{"compound": "Pd4Pt3Si", "space_group": "I4/mmm", "method": "ML-DFT (r2SCAN)", "Im ε_inter at ħω = 1.25 eV": 42.8}
{"compound": "Ba₅SrZn₃Ge₂P₅", "space_group": "Pm", "method": "ML-DFT (r2SCAN)", "Im ε_inter at ħω = 1.25 eV": 3.94}
{"compound": "intermetallic BaCa₂Ag₄", "space_group": "Immm", "method": "ML-DFT (r2SCAN)", "Im ε_inter at ħω = 1.25 eV": 23.6}
{"compound": "intermetallic SrMn₁₃", "space_group": "Fm3̄c", "method": "ML-DFT (r2SCAN)", "Im ε_inter at ħω = 1.25 eV": 28.6}
{"compound": "intermetallic FeNi₄Zn₃", "space_group": "P4/mmm", "method": "ML-DFT (r2SCAN)", "Im ε_inter at ħω = 1.25 eV": 30.4}
{"compound": "Ca4Pt2Ag", "space_group": "R-3m", "method": "ML-DFT (r2SCAN)", "Im ε_inter at ħω = 1.25 eV": 25.9}
{"compound": "intermetallic Ca₃Mg₁₂Zr₃Pd₁₀", "space_group": "P3̄m1", "method": "ML-DFT (r2SCAN)", "Im ε_inter at ħω = 1.25 eV": 27.5}
{"compound": "intermetallic GaAg₄Ru₅", "space_group": "P4/mmm", "method": "ML-DFT (r2SCAN)", "Im ε_inter at ħω = 1.25 eV": 37.3}
{"compound": "intermetallic TaRhAu₂", "space_group": "I4̄m2", "method": "ML-DFT (r2SCAN)", "Im ε_inter at ħω = 1.25 eV": 24.3}
{"compound": "intermetallic YCuNi₂In₄", "space_group": "Amm2", "method": "ML-DFT (r2SCAN)", "Im ε_inter at ħω = 1.25 eV": 26.7}
{"compound": "Sc₈Al₃Te₄Se", "space_group": "R3̄m", "method": "ML-DFT (r2SCAN)", "Im ε_inter at ħω = 1.25 eV": 18.7}
{"compound": "IrSi2Sn", "space_group": "Cmcm", "method": "ML-DFT (r2SCAN)", "Im ε_inter at ħω = 1.25 eV": 21.8}
{"compound": "Sr4Nb2Au", "space_group": "Pmm2", "method": "ML-DFT (r2SCAN)", "Im ε_inter at ħω = 1.25 eV": 22.3}
{"compound": "zirconium titanium oxide (ZrTiO)", "space_group": "P4/nmm", "method": "ML-DFT (r2SCAN)", "Im ε_inter at ħω = 1.25 eV": 25.0}
{"compound": "intermetallic Ba₁₄SrMg", "space_group": "Amm2", "method": "ML-DFT (r2SCAN)", "Im ε_inter at ħω = 1.25 eV": 20.9}
{"compound": "intermetallic La₂RhMg₁₀", "space_group": "I4/mmm", "method": "ML-DFT (r2SCAN)", "Im ε_inter at ħω = 1.25 eV": 31.9}